Crystal & Space group & Method & Spin-splitting coefficient αCB [eV Å] \\
\hline
tetragonal Ac3O4I & P4/mmm & ML-r2SCAN+SOC & 0.0000 \\
Cs3NaCu2H6 & P-3m1 & ML-r2SCAN+SOC & 0.0000 \\
RbSbS3 & Pnma & ML-r2SCAN+SOC & 0.0000 \\
trigonal RaAs3C2S2N29 & P3221 & ML-r2SCAN+SOC & 0.0576 \\
K2CdZnAs2 & Ibam & ML-r2SCAN+SOC & 0.0000 \\
AuLa2NpS8 & C2/m & ML-r2SCAN+SOC & 0.0000 \\
orthorhombic RaZr(IO3)6 & Aea2 & ML-r2SCAN+SOC & 0.1917 \\
monoclinic C4H10CaN2O10 & C2/c & ML-r2SCAN+SOC & 0.0000 \\
monoclinic NaNbO2F2 & P21/c & ML-r2SCAN+SOC & 0.0000 \\
Cs2TiP2 & Ibam & ML-r2SCAN+SOC & 0.0000 \\
triclinic C11H8N2 & P-1 & ML-r2SCAN+SOC & 0.0000 \\
triclinic Sr2CaMgGe2Se8 & P-1 & ML-r2SCAN+SOC & 0.0000 \\
CsCa5H2N3 & P63/mcm & ML-r2SCAN+SOC & 0.0000 \\
triclinic BaPbH2Cl8 & P-1 & ML-r2SCAN+SOC & 0.0000 \\
hexagonal HfTh3S4O16 & P63/m & ML-r2SCAN+SOC & 0.0000 \\
orthorhombic Li3TaSe2S2 & Fmm2 & ML-r2SCAN+SOC & 0.1478 \\
Sr4N2IBr & R-3m & ML-r2SCAN+SOC & 0.0000 \\
monoclinic Na3Mg2ZnB3O9 & C2/c & ML-r2SCAN+SOC & 0.0000 \\
hexagonal NaAlAsH & P63mc & ML-r2SCAN+SOC & 0.1087 \\
orthorhombic LiBaBiSe3 & Pnma & ML-r2SCAN+SOC & 0.0000 \\
monoclinic K2Mg3Cl8 & C2/m & ML-r2SCAN+SOC & 0.0000 \\
tetragonal CaSr2In2O6 & I4/mmm & ML-r2SCAN+SOC & 0.0000 \\
Be6Zn2GeSe8O & I4mm & ML-r2SCAN+SOC & 0.1036 \\
orthorhombic K2MgCaAs2 & Ibam & ML-r2SCAN+SOC & 0.0000 \\
orthorhombic GeSbSe & Cmm2 & ML-r2SCAN+SOC & 0.3784 \\
tetragonal Ba4MgAu2O8 & I4/mmm & ML-r2SCAN+SOC & 0.0000 \\
triclinic AgAsSe4 & P-1 & ML-r2SCAN+SOC & 0.0000 \\
K2LiInCl6 & Fm-3m & ML-r2SCAN+SOC & 0.0000 \\
orthorhombic NaO2 (sodium superoxide) & Pbca & ML-r2SCAN+SOC & 0.0000 \\
C5H8O3S & P-1 & ML-r2SCAN+SOC & 0.0000 \\
monoclinic Ag2CdGeSe3S & Cm & ML-r2SCAN+SOC & 0.3394 \\
monoclinic Cs2Zn4Ta4O15 & C2/c & ML-r2SCAN+SOC & 0.0000 \\